Calculated results with some random noise added

When the vacancy–H complex (V_N–H_i) in beta-Si3N4 is calculated with approximate HSE, the binding energy (> 0 is attractive) for V_N′′ + H_i′ → (V_N–H_i)′′′ is 0.74 eV.